Crystal; Space group; Theory; Remark; Highest zone-center phonon frequency [cm-1]
MgSrTe2; P-4m2; ML-r2SCAN+rVV10; without LO-TO splitting; 249
Mg4(BH4)(BO3)2F; P21/c; ML-r2SCAN+rVV10; without LO-TO splitting; 2602
triclinic MnP₃Si; No. 2; ML-r²SCAN; without LO-TO splitting; 523
tetragonal Ag₂K₄Se; No. 122; ML-r2SCAN+rVV10; without LO-TO splitting; 157
lambda-BO₃Sm; -; ML-r²SCAN; without LO-TO splitting; 1380
Sn4Si2TeSe2S5; P1; ML-r2SCAN+rVV10; without LO-TO splitting; 524
trigonal BiGeO₆Sb; No. 149; ML-r²SCAN; without LO-TO splitting; 690
tetragonal LiO₈V₃; No. 121; ML-HSE; without LO-TO splitting; 1036
rhombohedral CdO₃Zn; No. 146; ML-r²SCAN; without LO-TO splitting; 766
monoclinic AsGa₃STe₂; No. 8; ML-r2SCAN+rVV10; without LO-TO splitting; 357
BiNi2AlO6; P-1; ML-r2SCAN+U; without LO-TO splitting; 674
orthorhombic CrO₃Tm; -; ML-r2SCAN+U; without LO-TO splitting; 707